crystal & symmetry & theory & predicted VBM–CBM gap [eV] \\
\hline
rhombohedral Cd$_2$GeTe$_2$Se & R3m, No. 160 & ML-DFT-HSE06 & 1.40 \\